## TmRu [C2/m]
ML-r2SCAN meta-GGA results
plasma frequency ωp: 3.37 eV

## W3Sb [Pm-3n]
ML-r2SCAN meta-GGA results
plasma frequency ωp: 5.47 eV

## SrY2Ge4 [P-1]
ML-r2SCAN+rVV10 results
plasma frequency ωp: 2.52 eV

## Ti4Zn4Co2Rh [P3]
ML-r2SCAN meta-GGA results
plasma frequency ωp: 2.06 eV

## YNi5Sn2 [Immm]
ML-r2SCAN meta-GGA results
plasma frequency ωp: 3.47 eV

## ZrVPtC [P-3m1]
ML-r2SCAN meta-GGA results
plasma frequency ωp: 3.30 eV

## PuF2Se [R-3m]
ML-r2SCAN meta-GGA results
plasma frequency ωp: 1.84 eV

## La2Zn5Cu2Ni4 [Pnma]
ML-r2SCAN meta-GGA results
plasma frequency ωp: 3.14 eV